We used a machine-learned model to estimate what the named method would give for every value below; these are not calculations or measurements. Some random noise has been added.

The ML-estimated r2SCAN functional places the interfacial work of separation for Co(0001)/quartz-type SiO2(0001) with 4.9e14 Cr atoms per square centimetre between film and substrate (remark: not checked against measurements) at about 0.49 J/m2.
For the work of adhesion (energy per area to part the interface into relaxed surfaces, leaving the impurity where the energy is lower) of Ba(110) on rock salt-type VC(110) with 5.5e14 atoms/cm² of F between them (remark: not checked against measurements), ML-estimated r2SCAN yields 1.9 J/m².
The ML-estimated HSE06 functional places the defect-pair binding energy (all species neutral, positive for attraction) for Y at a site normally held by Ge and S at an interstitial site side by side in SiGe (F-43m) at 1.8 eV.
ML-estimated HSE06 predicts the complex binding energy (sum of the two neutral formation energies minus that of the neutral pair) for monolayer WS2 containing an extra C atom on the monolayer and the W adatom as nearest neighbours to be 0.6 eV.
With the ML-estimated HSE06 functional, the pairwise binding energy for the 1NN complex of one S atom in an interstitial position with Ru on the In sublattice in InP (remark: all defects neutral) works out to about 0.70 eV.
If ML-estimated HSE06 is used for an interstitial Zr atom as a nearest neighbour of the Au_i defect in SiGe, ordered as zinc blende (the real alloy is random) (remark: all defects neutral), the resulting pairwise binding energy is about 1.37 eV.
ML-estimated r2SCAN interface segregation energy (referenced to the dopant inside the semiconductor, negative if the best interface site attracts it) for Mo at an interstitial site at an interface site in the Tl/Ge(001) stack (remark: an idealized interface): about -0.9 eV.
ML-estimated HSE06 predicts the neutral-pair binding energy (positive when the pair is more stable than its separate neutral parts) for a single Mn atom replacing Si directly beside one H atom in an interstitial position in SiGe (F-43m) to be 2.1 eV.
The relaxed adhesion energy (work per area to split the interface, minimized over which surface keeps the impurity) obtained with ML-estimated r2SCAN+rVV10 for the Au(001)-on-α-MoB-type WB(112) interface carrying C at a coverage of 1.11 ML (remark: this method has passed no lab check, and failed one on pairs that react) is 1.27 J/m².
Next is the first-neighbour pair formed by an extra Cu atom between lattice sites and C on the O sublattice in GeO2 (P42/mnm) (remark: all defects neutral), where ML-estimated HSE06 puts the pairwise binding energy at about 3.0 eV.
ML-estimated HSE06 puts the pairwise binding energy for the Mn_i defect paired with the Cl_N substitutional defect at nearest-neighbour distance in AlN (P63mc) (remark: all defects neutral) at about 0.43 eV.
Question: For a film of Fe(110) on Pt-ended delafossite-type PtCoO2(0001) with N at an areal density of 5.8 nm^-2 at the interface (remark: not checked against measurements), what is the relaxed work of separation (cost per unit area of detaching the film, with the impurity on the more favourable face) in ML-estimated r2SCAN? Answer: about 4.25 J/m².
Turning to a defect pair in Si with a single Co atom replacing Si next to Sn at a site normally held by Si, the ML-estimated HSE06 defect-pair binding energy (all species neutral, positive for attraction) amounts to 0.0 eV.
In this work, the work of adhesion (energy per area to part the interface into relaxed surfaces, leaving the impurity where the energy is lower) for Nb2O5(111) (B-type pentoxide structure) coated with Nb(110), with 1.1e15 B atoms per square centimetre at the boundary (remark: not checked against measurements) at the ML-estimated r2SCAN level is 1.0 J/m².
Modelling the Bi(0001)-on-ZrO2(001) (baddeleyite structure) interface carrying B at an areal density of 10.2 nm^-2 (remark: not checked against measurements) with ML-estimated r2SCAN, one finds that the relaxed interfacial work of separation is 0.1 J/m2.
The ML-estimated HSE06 number for the neutral binding energy (referenced to the two isolated neutral defects, positive if pairing is favoured) of the nearest-neighbour configuration of the Ta_Ti substitutional defect and Br occupying one O site in TiO2 (I41/amd) is 0.73 eV.
What does ML-estimated HSE06 give for the association energy (energy released on pairing, with all species neutral) of Fe occupying one Si site and substitutional vanadium on the Si site in adjacent positions in the SiGe, ordered as zinc blende (the real alloy is random) lattice? 1.4 eV.
